Values estimated by a neural network for real and hypothetical materials (not simulated directly).

[ML-r²SCAN+rVV10] 2L-HfNI (remark: this method failed a lab check): work of separation = 0.277 J m-2
[ML-r²SCAN+rVV10] bilayer ZrOsS4 (remark: this method failed a lab check): work of separation = 0.328 J m-2
[ML-r²SCAN+rVV10] 2L-NbTe2 (SG 160) (remark: this method failed a lab check): work of separation = 0.452 J m-2
[ML-r²SCAN+rVV10] 2L-CdInCl4 (remark: this method failed a lab check): work of separation = 0.202 J m-2